# Neural-network predictions

We ran ML-r²SCAN+rVV10 on Mo$_{89}$Si$_{11}$ glass (at.%) (remark: a learned potential made the glass) and found that its mean coordination number is 12.7.
We ran ML-r²SCAN on Ca$_{2}$MgGa$_{3}$Sn$_{2}$Rh$_{2}$ in P2/m and found that its N(E$_{F}$) with SOC is 0.390 per eV per atom.
We ran ML-r²SCAN on AgRuSeO$_{6}$ in P$\bar{3}$1c and found that its elastic stiffness C13 is 45 GPa.
When RaBi$_{2}$Ta$_{2}$O$_{9}$ in I4/mmm is calculated with ML-DD-r²SCANH with spin-orbit coupling, the E$_{g}$^dir − E$_{g}$ (DD-r2SCANH) is 0.352 eV.